Output of a DFT surrogate for possibly hypothetical materials (not first-principles results).

With ML-r2SCAN+U+rVV10, we obtain for Ba2CF2N2 in P-3m1, No. 164 a formation energy of -2.4 eV/atom.
With ML-r2SCAN meta-GGA, we obtain for CaGe2IrPd in P4/nmm, No. 129 a predicted band gap of 0.0 eV.
Calculations on Si0.59Y0.3Mg0.11O1.74 glass with ML-r2SCAN meta-GGA (remark: a learned potential made the glass) yield a formation energy of -3.2 eV/atom.
With ML-r2SCAN meta-GGA, we obtain for Mo2MnO3 in Cc a static dielectric constant of 17.
Calculations on the (001) surface of Ni3AuSn6 in P4212 with ML-r2SCAN meta-GGA yield a work function of 4.4 eV.
With ML-r2SCAN+rVV10 with HSE06 band edges, we obtain for ML GeS in contact with NbS2 (remark: this method failed a lab check) an electron barrier of 2.2 eV.
With ML-r2SCAN meta-GGA, we obtain for BiNi4Sb12 in Im-3, No. 204 a bulk modulus of 80 GPa.
Calculations on Cd2GaPd in P6_3/mmc, No. 194 with ML-r2SCAN meta-GGA yield a formation energy of -0.3 eV/atom.
With ML-r2SCAN+rVV10, we obtain for Pb3O2S in P-3m1 a bulk modulus of 48 GPa.
Calculations on LaSc0.75In0.25O3/KNbO3 on LaScO3(001) with an ML model of a dielectric-dependent hybrid with spin–orbit coupling (remark: this method failed a lab check) yield a hole barrier from the first layer into the second of -0.3 eV.
With ML-r2SCAN+rVV10 with HSE06 band edges, we obtain for Gd on Cs's site in CsKMoSe4 in P21/m (remark: further charges may be stable; 4f levels left out) a transition level above valence band (0/-1) of 1.9 eV.
With ML-HSE06 hybrid DFT, we obtain for Mg2V2O7 in P21/c an electronic permittivity of 3.5.
With ML-r2SCAN+rVV10, we obtain for Hg5Sc4Ga4Se17 in I-4 a shear modulus of 15 GPa.
With ML-r2SCAN+rVV10 on a learned potential's paths, we obtain for tellurium hopping between interstitial positions in CdGa2Te4 in I-4, No. 82 (path: the easiest) a migration barrier of 0.4 eV.
Calculations on Ni3Sn2Ge4Ir6 in P3 with ML-r2SCAN meta-GGA yield a predicted band gap of 0.0 eV.
With ML-r2SCAN+rVV10, we obtain for amorphous Sb30In26Al26Si18 oxide (remark: a learned potential made the glass) a density of 5.0 g/cm³.
With ML-r2SCAN meta-GGA, we obtain for BBr4H12Mg3Na7 in I-42m, No. 121 a hole mass of 4 m_e.
Calculations on TlAgRhN2O3(PO4)3 in P21/m with ML-r2SCAN+U yield a formation energy of -1.4 eV/atom.
With ML-r2SCAN+U, we obtain for Ir2K6O9 in P2_1/c, No. 14 (remark: without LO-TO splitting) a highest zone-center phonon of 765 cm-1.
With ML-r2SCAN+rVV10 with HSE06 band edges, we obtain for Au(111) bonded to scheelite-type CaMoO4(112) an electron barrier of 1.4 eV.
Calculations on the (103) surface of KOs2As2 in I4/mmm with ML-GGA-PBEsol yield a surface energy of 0.9 J/m2.
With ML-r2SCAN meta-GGA, we obtain for CuGeMg in Pnma, No. 62 a resistivity at 300 K of 13 μΩ cm.
With ML-r2SCAN meta-GGA, we obtain for GdK2O8RbV2 in P-3m1, No. 164 an electronic permittivity of 3.2.
With ML-r2SCAN meta-GGA, we obtain for Ga8Ir3Zr3 in Cc, No. 9 a resistivity at 300 K of 104 μΩ cm.